Machine-learning estimates, not calculations

orthorhombic LaAsTe(101) on top of orthorhombic YF3(010) by ML-r2SCAN+rVV10 => work of separation 0.43 J/m²
P-3m1 Ti2O(0001) on I4/mmm In(101) by ML-r2SCAN+rVV10 => work of separation 2.71 J/m²
R-3m RbDyO2(10-14) on R-3c PrAlO3(11-20) by ML-r2SCAN+rVV10 => work of separation 1.18 J/m²
P63/mmc Cd(10-10) on P6/mmm AlB2(10-11) by ML-r2SCAN+rVV10 => work of separation 1.31 J/m²